Estimated by a model fitted to DFT

Calculations on Ibam V6Si5(110) on I4/mmm OsAl2(101) with surrogate r2SCAN+rVV10 (remark: this method failed a lab check: work of separation) yield a separation work of 3.54 J/m^2.